Estimates for ideal, clean interfaces

Within ML-predicted r2SCAN+rVV10, Immm Nb3B4(001) on Fm-3m Pd(111) is found to have a work of separation of 5.05 J/m².
Within ML-predicted r2SCAN+rVV10, P6/mmm TaB2(10-12) on P4/nmm CaHBr(001) (remark: this method failed a lab check: work of separation) is found to have a work of separation of 0.49 J/m².
the interface between Pb(001) and CaCO3(10−14) was studied in ML-predicted r2SCAN+rVV10 (remark: this method failed a lab check: a work of adhesion's change between two substrates), where its work of separation equals 0.33 J/m².
HoTl(100) [Pm-3m]/TiGe2(010) [Fddd] was studied in ML-predicted r2SCAN+rVV10, where its work of separation equals 2.82 J/m².
Im-3m Ta(110) on Cmcm ZrTe5(021) was studied in ML-predicted r2SCAN+rVV10, where its work of separation equals 2.26 J/m².
Ga2O3(10-11) [R-3c]/PbSe(100) [Fm-3m] was studied in ML-predicted r2SCAN+rVV10, where its work of separation equals 0.8 J/m².
Within ML-predicted r2SCAN+rVV10, F-43m AlAs(110) on I-42d CuAlSe2(103) is found to have a work of separation of 0.71 J/m².
AgMg(110) on Sn-ended Ti2SnC(0001) (211 MAX structure) was studied in ML-predicted r2SCAN+rVV10 (remark: this method has passed no lab check, and failed one on pairs that react), where its work of separation equals 1.77 J/m².
Pa(110) [I4/mmm]/Co(100) [Fm-3m] was studied in ML-predicted r2SCAN+rVV10, where its work of separation equals 5.26 J/m².
Within ML-predicted r2SCAN+rVV10, P4/nmm BaHCl(001) on P42/mnm GeO2(100) is found to have a work of separation of 0.56 J/m².
LuMg(110) [Pm-3m]/Sb2Te3(0001) [R-3m] was studied in ML-predicted r2SCAN+rVV10 (remark: this method failed a lab check: work of separation), where its work of separation equals 1.8 J/m².
Within ML-predicted r2SCAN+rVV10, I41md TaP(103) on P63/mmc Lu(10-10) is found to have a work of separation of 3.45 J/m².
Within ML-predicted r2SCAN+rVV10, NbIr3(111) [Pm-3m]/Fe4N(111) [Pm-3m] is found to have a work of separation of 5.61 J/m².
Ru(10-11) [P6_3/mmc]/V(110) [Im-3m] was studied in ML-predicted r2SCAN+rVV10, where its work of separation equals 6.11 J/m².
SrTiN2(001) [P4/nmm]/AgScSe2(10-14) [P-3m1] was studied in ML-predicted r2SCAN+rVV10, where its work of separation equals 0.99 J/m².
Within ML-predicted r2SCAN+rVV10, Pm-3m LaZn(100) on R-3 BaSnF6(10-10) (remark: this method failed a lab check: work of separation) is found to have a work of separation of 2.34 J/m².